Crystal	Symmetry	Functional	Predicted bandgap energy [eV]
AgCu2SbS4	I-42m	ML-DFT (r2SCAN)	0.0